Surrogate-model predictions

| Compound | Functional | Remark | Work of separation (WoS) [J m⁻²] |
|---|---|---|---|
| Fd-3m Ge(110) on P4/nmm LaCuOSe(100) | ML-estimated r2SCAN+rVV10 | - | 0.98 |
| YPt2(110) (Fd-3m) on ZnSnF6(01-12) (R-3) | ML-estimated r2SCAN+rVV10 | this method failed a lab check: work of separation | 2.73 |
| Pm-3m HoTl(110) on C2/m Y2Si2O7(110) | ML-estimated r2SCAN+rVV10 | this method failed a lab check: work of separation | 1.33 |
| Cmcm NbB(111) on P21/c Pb2O3(10-2) | ML-estimated r2SCAN+rVV10 | this method failed a lab check: work of separation | 3.3 |
| KPrO2(10-14) (R-3m) on LiI(100) (Fm-3m) | ML-estimated r2SCAN+rVV10 | - | 0.47 |
| AuSn(10-11) (P63/mmc) on TaAs(001) (I41md) | ML-estimated r2SCAN+rVV10 | - | 2.94 |
| Sr3SiO(010) (Pnma) on CaO2(001) (I4/mmm) | ML-estimated r2SCAN+rVV10 | - | 1.28 |
| Al(100) (Fm-3m) on HfSi2(021) (Cmcm) | ML-estimated r2SCAN+rVV10 | - | 1.9 |
| Ni2In3(01-11) (P-3m1) on HoTe(100) (Fm-3m) | ML-estimated r2SCAN+rVV10 | - | 1.29 |
| NiMnSb(111) (F-43m) on Hf5Ge3(0001) (P63/mcm) | ML-estimated r2SCAN+rVV10 | - | 3.27 |
| Pm-3n V3Ge(100) on P4/nmm PrOBr(001) | ML-estimated r2SCAN+rVV10 | this method failed a lab check: work of separation | 0.55 |
| Ta(110) (Im-3m) on SrZrO3(001) (Pnma) | ML-estimated r2SCAN+rVV10 | this method failed a lab check: work of separation | 2.28 |
| TaSi2(0001) (P6422) on CsAu(110) (Pm-3m) | ML-estimated r2SCAN+rVV10 | this method failed a lab check: work of separation | 1.14 |
| Im-3m W(110) on P63/mmc NiSb(10-11) | ML-estimated r2SCAN+rVV10 | - | 3.64 |
| Nb2AlC(0001) (P63/mmc) on TmNiSb(110) (F-43m) | ML-estimated r2SCAN+rVV10 | this method failed a lab check: work of separation | 3.28 |
| R-3m Ti5Al2C3(0001) on P6322 SrTa4O11(10-12) | ML-estimated r2SCAN+rVV10 | this method failed a lab check: work of separation | 2.97 |
| MgTe2(100) (Pa-3) on LaNbO4(110) (C2/c) | ML-estimated r2SCAN+rVV10 | - | 0.44 |
| P4/mmm TiAl(101) on I41/amd ThSiO4(100) | ML-estimated r2SCAN+rVV10 | this method failed a lab check: work of separation | 1.28 |
| CdP2(100) (Pna21) on TmNiSb(110) (F-43m) | ML-estimated r2SCAN+rVV10 | - | 1.36 |
| NiO(100) (Fm-3m) on BaTe3(001) (P-421m) | ML-estimated r2SCAN+rVV10 | - | 0.54 |
| Pm-3m SrTl(111) on P6222 NbGe2(0001) | ML-estimated r2SCAN+rVV10 | - | 1.78 |
| TiB2(0001) (P6/mmm) on Bi(0001) (R-3m) | ML-estimated r2SCAN+rVV10 | - | 2 |
| Pa-3 PdSb2(110) on P42/mnm SnO2(110) | ML-estimated r2SCAN+rVV10 | this method failed a lab check: work of separation | 1.16 |
| TaO2(110) (P42/mnm) on KErS2(0001) (R-3m) | ML-estimated r2SCAN+rVV10 | this method failed a lab check: work of separation | 0.32 |